# Properties predicted by machine learning for real and hypothetical materials (not simulated directly)

Zn0.125Cd0.6875Mg0.1875S/In0.625Ga0.375As0.25P0.75 heterojunction, coherently strained to (001)-oriented InP by ML-HSE06 with spin–orbit coupling (remark: this method failed a lab check) -> ΔE_v (first layer relative to the second layer) -1.2 eV
glassy Ni0.54P0.29Ta0.17 by ML-r2SCAN (remark: a learned potential made the glass; the modulus is about 15% above a fully relaxed glass's) -> Young's modulus (Y) 147 GPa
(111) cubic NiZn surface (Fd-3m) by ML-r2SCAN -> workfunction 4.3 eV
triclinic F24H20In3MoN8Se8 (P1) by ML-r2SCAN+rVV10 -> shear modulus μ 11 GPa
rhombohedral Sb (R-3m), Nb at infinite dilution by ML-r2SCAN+rVV10 -> dissolution energy from the elemental solute 1.6 eV
orthorhombic F2GaHO (Pnma) by ML-r2SCAN and HSE06 -> low-frequency dielectric constant 7
glassy Fe0.54Co0.2Si0.15B0.11 by ML-r2SCAN (remark: a learned potential made the glass) -> density (d) 7.2 g cm⁻³
(10-11) rhombohedral O3SiZn surface (R-3) by ML-r2SCAN+U -> surface energy 1.1 J/m2
monolayer BiOBr on Cr(110) by ML-r2SCAN+rVV10 with HSE06 band edges (remark: this method failed a lab check) -> Schottky barrier Φ_n -0.6 eV
(0001) trigonal CsCuF6Zn surface (P312), from the bulk band edges by ML-r2SCAN -> E_vac − E_VBM 6.4 eV
La0.53Al0.25Ta0.22Ox glass by ML-r2SCAN (remark: a learned potential made the glass) -> estimated band gap E_g including band-tail states 4.2 eV
In0.4375Al0.0625Ga0.5As/Zn0.625Cd0.375Se on InP(110) by ML-HSE06 with spin–orbit coupling (remark: this method failed a lab check) -> ΔE_c (second layer relative to the first layer) 0.2 eV
Ba3MoO5 (Pnma) by ML-r2SCAN -> E_form -2.7 eV/atom
K4CaP14 (P1), interstitial H, in the growth that favours it most by ML-r2SCAN with HSE06 band edges (remark: further charges may be stable) -> formation energy with the Fermi level at midgap 1.4 eV
Cd0.8125Zn0.1875Se/GaSb0.9375As0.0625 heterojunction, coherently strained to (001)-oriented InP by ML-HSE06 with spin–orbit coupling (remark: this method failed a lab check) -> ΔE_c (second layer relative to the first layer) 0.8 eV
(11-22) hexagonal Sr(ClO4)2·3H2O surface (P6_3/m), from the bulk band edges by ML-HSE06 -> E_vac − E_VBM 9.3 eV